* Ir-Zn-Ga compound Ir2ZnGa2 (P4/mbm, tetragonal): ML-r²SCAN rigidity modulus 65 GPa
* Zr-Ir compound ZrIr3 (Pm-3m, cubic): ML-r²SCAN rigidity modulus 169 GPa